Machine-learning estimates, not calculations

Compound	Space group	Case	Theory	Result
4H-carborundum	P6<sub>3</sub>mc, No. 186	O atom occupying a C lattice site complexed with an Y atom occupying a C lattice site	surrogate hybrid DFT (HSE06)	E<sub>b</sub> (positive if bound) for O<sub>C</sub><sup>••</sup> + Y<sub>C</sub>′ ⇌ (O<sub>C</sub>–Y<sub>C</sub>)<sup>•</sup> 2.04 eV
wurtzite AlN	P63mc	Fe on Al's site next to interstitial Ni	surrogate hybrid DFT (HSE06)	E<sub>b</sub> (positive if bound) for p-type limit, E<sub>F</sub> = E<sub>v</sub> -0.2 eV